# Output of a DFT surrogate for real and hypothetical materials

Crystal	Symmetry	Case	Method	Result
hexagonal Laves phase HoMg2	-	(0001) slab	ML-r2SCAN meta-GGA	work function Φ 3.46 eV
Sr6IrIn2	P21/c	-	ML-r2SCAN meta-GGA	G 10.8 GPa